Rough figures, taken from calculations and perturbed at random.

In approximate r²SCAN, the impurity segregation energy (interface minus bulk Si₀.₅Ge₀.₅) associated with tellurium substituted for germanium or silicon at the interface of Si₀.₅Ge₀.₅ grown on Si(111) (1.95 x 10^14 cm^-2) (remark: the alloy is an ordered stand-in) is about -0.18 eV.
Turning to Mn-doped Ta at 400 K, the approximate r²SCAN grain boundary segregation free energy amounts to about -0.8 eV.
Based on approximate r2SCAN+rVV10 with HSE06 band edges, the valence band offset of Bi₂Te₃ with respect to PbBi₂Te₄ for a PbBi₂Te₄/Bi₂Te₃ heterobilayer (remark: this method failed a lab check: barrier for holes) is estimated at about 0.1 eV.
Approximate r2SCAN+rVV10 with HSE06 band edges predicts the conduction band offset of ZnAs with respect to InGaSb₂ for a ZnAs(010) (Pbca)/InGaSb₂(100) (P4̄m2) [zincblende (110)] junction to be 0.32 eV.
For La on Sr's site next to Mg on Ti's site in tetragonal SrTiO3 (I4/mcm) (remark: sensitive to the host's soft mode; the perfect host can distort, which the reference lacks; the host may rearrange around Mg_Ti(0)), the E_b for neutral defects (positive if bound) at the approximate HSE06 level of theory is about 2.18 eV.
Next is the β-(AlₓGa₁₋ₓ)₂O₃ (x = 0.75)/β-(AlₓGa₁₋ₓ)₂O₃ (x = 0.375) heterojunction on β-Al₀.₇₅Ga₁.₂₅O₃(010), where approximate dielectric-dependent hybrid with spin–orbit coupling puts the conduction band offset of β-Al₀.₇₅Ga₁.₂₅O₃ with respect to β-Al₁.₅Ga₀.₅O₃ at about -0.6 eV.
We report the approximate HSE06 barrier to migration in the [1 0 1] direction for migration of the Cr interstitial in monoclinic HfO₂ (triply positive, unpaired electrons: 3) as about 2.4 eV.
If approximate r²SCAN is used for migration of the vanadium interstitial in zinc-blende GaSb (doubly positive, unpaired electrons: 3), the resulting 3D migration barrier is about 0.72 eV.
The approximate HSE06 value of the 3D migration barrier for migration of the K interstitial in diamond-cubic Ge (singly positive) is about 1.81 eV.
For migration of the C interstitial in fcc Rh, the 3D migration barrier expected from approximate r²SCAN is about 1.76 eV.
Here the rigid work of separation for the Cr(100)/1L arsenene junction (remark: the sheet didn't stay whole) is given by approximate r2SCAN+rVV10 as about 4.77 J m-2.
Approximate r2SCAN+rVV10 with HSE06 band edges predicts the conduction band offset of GeI₂ with respect to MoTe₂ for GeI2 on MoTe2 to be about 0.30 eV.
For O incorporated on the As sublattice at the Al₀.₅Ga₀.₅As-on-GaAs(001) interface (1.56 x 10^14 cm^-2), the impurity segregation energy (interface minus bulk Al₀.₅Ga₀.₅As) at the approximate r²SCAN level of theory is about -0.01 eV.
The approximate dielectric-dependent hybrid with spin–orbit coupling data give the conduction band offset of β-Al₀.₅In₀.₂₅Ga₁.₂₅O₃ with respect to β-Al₀.₂₅In₀.₂₅Ga₁.₅O₃ for the β-Al₀.₂₅In₀.₂₅Ga₁.₅O₃/β-Al₀.₅In₀.₂₅Ga₁.₂₅O₃ heterojunction on β-Al₀.₅Ga₁.₅O₃(2̄01) as 0.13 eV.
The predicted (0/2-) transition level below the conduction band for a La_Hf-Sc_Hf pair in monoclinic HfO₂ (remark: the host may rearrange around La_Hf–Sc_Hf(0)), using approximate HSE06, is 4.45 eV.
What does approximate r²SCAN give for the E(impurity at interface) − E(impurity in bulk Ge) of the GaAs/Ge(110) heterojunction with Al replacing an interfacial Ge atom (1.46 x 10^14 cm^-2)? -0.20 eV.
